* interface of β-Al0.5In0.25Ga1.25O3 with β-(AlxGa1−x)2O3 (x = 0.375), pseudomorphic on β-Al0.25In0.25Ga1.5O3(010): an ML model of a dielectric-dependent hybrid+SOC (remark: this method failed a lab check) CBM of β-Al0.75Ga1.25O3 relative to β-Al0.5In0.25Ga1.25O3 0.50 eV